Machine-learning estimates for known or invented materials (not calculations):

crystal  theory  remark  work of separation (WoS) [J/m^2]
Gd2BiO2(001) (I4/mmm) on a dizirconium silicide (001) (I4/mcm) substrate  ML-r²SCAN+rVV10  this method failed a lab check  3.0